a largely disordered Tc3Pb/a-HfSiO4 stack was studied in ML-DFT-r2SCAN (remark: a learned potential made the glass; this method failed a lab check), where its metal gate effective work function equals 4.47 eV.

a crystalline Pd3Ir/a-ZrO2 stack was studied in ML-DFT-r2SCAN (remark: a learned potential made the glass; this method failed a lab check), where its metal gate effective work function equals 4.99 eV.

Within ML-DFT-r2SCAN, a Sn3Hf/a-HfO2 stack (remark: a learned potential made the glass; this method failed a lab check) is found to have a metal gate effective work function of 3.97 eV.

Within ML-DFT-r2SCAN, an Al3Pd/a-Al2O3 stack (remark: a learned potential made the glass; this method failed a lab check) is found to have a metal gate effective work function of 3.68 eV.

a largely disordered PtTl/a-ZrO2 stack was studied in ML-DFT-r2SCAN (remark: a learned potential made the glass; this method failed a lab check), where its metal gate effective work function equals 4.31 eV.

Within ML-DFT-r2SCAN, a Pt3Ga/a-Al2O3 stack, with 2 O/nm² at the interface (remark: a learned potential made the glass; this method failed a lab check) is found to have a metal gate effective work function of 5.51 eV.

crystalline Ti3Hf on amorphous HfO2 was studied in ML-DFT-r2SCAN (remark: a learned potential made the glass; this method failed a lab check), where its metal gate effective work function equals 3.59 eV.

a largely disordered AuTi/a-ZrO2 stack, with 7 O/nm² at the interface was studied in ML-DFT-r2SCAN (remark: a learned potential made the glass; this method failed a lab check), where its metal gate effective work function equals 4.03 eV.

a CdTa/a-ZrO2 stack was studied in ML-DFT-r2SCAN (remark: a learned potential made the glass; this method failed a lab check), where its metal gate effective work function equals 3.82 eV.

Within ML-DFT-r2SCAN, largely disordered AlY on amorphous HfO2 with 4.5 O/nm² between them (remark: a learned potential made the glass; this method failed a lab check) is found to have a metal gate effective work function of 3.36 eV.

a crystalline W3VC4/a-Al2O3 stack was studied in ML-DFT-r2SCAN (remark: a learned potential made the glass; this method failed a lab check), where its metal gate effective work function equals 4.24 eV.

Within ML-DFT-r2SCAN, a crystalline Cd3Nb/a-ZrO2 stack (remark: a learned potential made the glass; this method failed a lab check) is found to have a metal gate effective work function of 3.78 eV.

Au3V on amorphous Al2O3 with 4.5 O/nm² between them was studied in ML-DFT-r2SCAN (remark: a learned potential made the glass; this method failed a lab check), where its metal gate effective work function equals 5.59 eV.

Within ML-DFT-r2SCAN, NbTa on amorphous HfO2 (remark: a learned potential made the glass; this method failed a lab check) is found to have a metal gate effective work function of 3.74 eV.

a crystalline IrTa/a-Al2O3 stack was studied in ML-DFT-r2SCAN (remark: a learned potential made the glass; this method failed a lab check), where its metal gate effective work function equals 4.39 eV.

Within ML-DFT-r2SCAN, a crystalline Mo3Os/a-Al2O3 stack (remark: a learned potential made the glass; this method failed a lab check) is found to have a metal gate effective work function of 4.39 eV.

a crystalline V3Pb/a-Al2O3 stack, with 4.5 O/nm² at the interface was studied in ML-DFT-r2SCAN (remark: a learned potential made the glass; this method failed a lab check), where its metal gate effective work function equals 4.04 eV.

Pd3Ir on amorphous Al2O3 was studied in ML-DFT-r2SCAN (remark: a learned potential made the glass; this method failed a lab check), where its metal gate effective work function equals 4.90 eV.

crystalline NbPt on amorphous HfO2 with 2 O/nm² between them was studied in ML-DFT-r2SCAN (remark: a learned potential made the glass; this method failed a lab check), where its metal gate effective work function equals 4.28 eV.

crystalline Ta3Re on amorphous HfSiO4 was studied in ML-DFT-r2SCAN (remark: a learned potential made the glass; this method failed a lab check), where its metal gate effective work function equals 4.19 eV.

Within ML-DFT-r2SCAN, a crystalline Nb3Ta/a-HfO2 stack (remark: a learned potential made the glass; this method failed a lab check) is found to have a metal gate effective work function of 3.76 eV.

Within ML-DFT-r2SCAN, a crystalline PtTiC2/a-Al2O3 stack (remark: a learned potential made the glass; this method failed a lab check) is found to have a metal gate effective work function of 4.60 eV.

Within ML-DFT-r2SCAN, a crystalline IrN/a-Al2O3 stack (remark: a learned potential made the glass; this method failed a lab check) is found to have a metal gate effective work function of 4.91 eV.

Within ML-DFT-r2SCAN, a Sc3Pt/a-HfSiO4 stack (remark: a learned potential made the glass; this method failed a lab check) is found to have a metal gate effective work function of 3.73 eV.

Within ML-DFT-r2SCAN, a Pd3In/a-Al2O3 stack (remark: a learned potential made the glass; this method failed a lab check) is found to have a metal gate effective work function of 4.70 eV.

Within ML-DFT-r2SCAN, Lu3Pt on amorphous HfO2 (remark: a learned potential made the glass; this method failed a lab check) is found to have a metal gate effective work function of 3.28 eV.

Within ML-DFT-r2SCAN, a SnTc/a-HfSiO4 stack (remark: a learned potential made the glass; this method failed a lab check) is found to have a metal gate effective work function of 4.51 eV.

crystalline W3ZrC4 on amorphous Al2O3 was studied in ML-DFT-r2SCAN (remark: a learned potential made the glass; this method failed a lab check), where its metal gate effective work function equals 3.97 eV.

a largely disordered BeTa/a-HfO2 stack, with 7 O/nm² at the interface was studied in ML-DFT-r2SCAN (remark: a learned potential made the glass; this method failed a lab check), where its metal gate effective work function equals 3.82 eV.

a PdZr/a-SiO2 stack was studied in ML-DFT-r2SCAN (remark: a learned potential made the glass; this method failed a lab check), where its metal gate effective work function equals 3.86 eV.

a crystalline W3Mo/a-ZrO2 stack was studied in ML-DFT-r2SCAN (remark: a learned potential made the glass; this method failed a lab check), where its metal gate effective work function equals 3.99 eV.

Within ML-DFT-r2SCAN, a crystalline MoW/a-Al2O3 stack, with 7 O/nm² at the interface (remark: a learned potential made the glass; this method failed a lab check) is found to have a metal gate effective work function of 4.88 eV.